Approximate values from a learned model for materials that may not exist

formula & space group & theory & result \\
\hline
GeF2 & Pnma & ML-r²SCAN+D4 & elastic modulus (E) 29.0 GPa \\
C6H8ScN4O3 & P-1 & ML-r²SCAN+rVV10 shifted to the HSE06 gap & static index of refraction (electronic only) 1.73 \\